Estimates from a network trained on simulations for possibly hypothetical materials.

- cubic KZnF<sub>3</sub> (110) on top of trigonal SiO<sub>2</sub> (10-10): ML-r2SCAN+rVV10 with HSE06 band edges ΔE<sub>v</sub> (film relative to the substrate) 0.48 eV
- Hf<sub>2</sub>ReAl<sub>3</sub> (No. 194), (21-30) surface plane: ML-r2SCAN+rVV10 electron work function 4.01 eV
- Sc<sub>6</sub>Ca<sub>2</sub>N (No. 225): ML-PBEsol compression modulus 48.7 GPa
- ordered AgGa<sub>0.5</sub>Al<sub>0.5</sub>Se<sub>2</sub> (No. 82), Cr dopant on an Al site, in the growth limit that most favours this defect: ML-r2SCAN+rVV10 with HSE06 band edges (remark: further charges may be stable) defect formation energy at mid-gap 1.12 eV